Estimated by a model fitted to DFT

- beta-gallium oxide [C2/m, no. 12], pair made of a N dopant on an O site and a Sn dopant on a Ga site: ML-predicted HSE06 association energy (> 0 is attractive) for N_O[+1] + Sn_Ga[+1] → (N_O-Sn_Ga)[+2] -0.52 eV